Task: estimate the ML-r2SCAN meta-GGA result for YTaO4 in C2/c.
Answer: elastic tensor component C66 63.0 GPa

Task: estimate the ML-r2SCAN+rVV10 result for C14H13AgBF4N5 in P-1.
Answer: elastic tensor component C66 5.8 GPa

Q: What does ML-r2SCAN meta-GGA give for NaRu2Zn2Fe in P4/mmm?
A: The elastic tensor component C66 is 57.5 GPa.

Q: What does ML-r2SCAN meta-GGA give for TiNb2Ir3 in P4/mmm?
A: The elastic tensor component C66 is 66.1 GPa.

Q: What does ML-r2SCAN meta-GGA give for Pd3CoPt in Pmmn?
A: The elastic tensor component C66 is 79.1 GPa.

Task: estimate the ML-r2SCAN+U result for ScNb2VO8 in P21.
Answer: elastic tensor component C66 99.3 GPa

Q: What does ML-r2SCAN+rVV10 give for Si12H38B4N2O6 in P-1?
A: The elastic tensor component C66 is 4.9 GPa.

Task: estimate the ML-r2SCAN meta-GGA result for Sr2DyCu2GaO7 in P21.
Answer: elastic tensor component C66 58.3 GPa

Task: estimate the ML-r2SCAN meta-GGA result for Ba2EuMg2GaO7 in P-1.
Answer: elastic tensor component C66 47.7 GPa

Q: What does ML-r2SCAN+rVV10 and r2SCAN give for WOBr4 in I4?
A: The elastic tensor component C66 is 11.8 GPa.

Task: estimate the ML-r2SCAN+rVV10 result for ZnBr2 in Ibam.
Answer: elastic tensor component C66 5.9 GPa

Task: estimate the ML-r2SCAN meta-GGA result for V8Ir in I4/mmm.
Answer: elastic tensor component C66 44.1 GPa

Q: What does ML-r2SCAN meta-GGA give for Hf9VBe2 in P4/mmm?
A: The elastic tensor component C66 is 73.2 GPa.

Q: What does ML-r2SCAN meta-GGA give for VMo2Ta3 in P4/mmm?
A: The elastic tensor component C66 is 55.8 GPa.

Task: estimate the ML-r2SCAN meta-GGA result for Pd4CuAg3 in I4/mmm.
Answer: elastic tensor component C66 31.2 GPa

Q: What does ML-r2SCAN meta-GGA give for Mg2AlO2(BO3) in Pbam?
A: The elastic tensor component C66 is 107.8 GPa.

Q: What does ML-r2SCAN meta-GGA give for Ni5SnAs in P4/mmm?
A: The elastic tensor component C66 is 63.8 GPa.

Task: estimate the ML-r2SCAN meta-GGA result for CaPt6Zn in P212121.
Answer: elastic tensor component C66 75.6 GPa

Q: What does ML-r2SCAN+U give for Y2FeAsO6 in P21/c?
A: The elastic tensor component C66 is 75.2 GPa.

Q: What does ML-r2SCAN meta-GGA give for Ti2NbIr5B2 in Immm?
A: The elastic tensor component C66 is 157.6 GPa.

Task: estimate the ML-r2SCAN meta-GGA result for Lu2V12P7 in Pm.
Answer: elastic tensor component C66 129.6 GPa

Task: estimate the ML-r2SCAN meta-GGA result for CaZn2WN4 in Pmn21.
Answer: elastic tensor component C66 47.6 GPa

Q: What does ML-r2SCAN+rVV10 give for InGe4Te7Pd4 in P1?
A: The elastic tensor component C66 is 29.5 GPa.

Task: estimate the ML-r2SCAN meta-GGA result for TlLiS in Pnma.
Answer: elastic tensor component C66 14.3 GPa